Surrogate-model predictions

[ML-estimated r²SCAN+rVV10] SrHg (110) covered by Co2MnGe (110): W_sep = 2.27 J/m2
[ML-estimated r²SCAN+rVV10] Pm-3m LaMg(100) on P42/mnm TaO2(110): W_sep = 2.34 J/m2